Estimated by a model fitted to DFT

Q: What does ML-r²SCAN+rVV10 give for a Rh₂P(111)/LaSb(100) junction?
A: The work of separation is 1.87 J/m2.

Q: What does ML-r²SCAN+rVV10 give for a TaB₂(101̄1)/MnIr(112) junction?
A: The work of separation is 3.65 J/m2.

Task: estimate the ML-r²SCAN+rVV10 result for Pnnm NiSb2(010) on Pn-3m SiC2N4(110) (remark: this method failed a lab check: work of separation).
Answer: work of separation 0.66 J/m2

Q: What does ML-r²SCAN+rVV10 give for a Zr₂InN(101̄0)/CuGaS₂(101) junction (remark: this method failed a lab check: work of separation)?
A: The work of separation is 1.34 J/m2.

Q: What does ML-r²SCAN+rVV10 give for a ZrH₂(101)/Ag(110) junction?
A: The work of separation is 1.97 J/m2.

Task: estimate the ML-r²SCAN+rVV10 result for a SbI₃(101̄1)/TlCl(110) junction.
Answer: work of separation 0.28 J/m2

Q: What does ML-r²SCAN+rVV10 give for a monoclinic MoO₂(100)/cubic GeTe(100) junction (remark: this method failed a lab check: work of separation)?
A: The work of separation is 0.58 J/m2.

Task: estimate the ML-r²SCAN+rVV10 result for a ScPt₃(110)/La₂Zr₂O₇(110) junction (remark: this method failed a lab check: work of separation).
Answer: work of separation 1.43 J/m2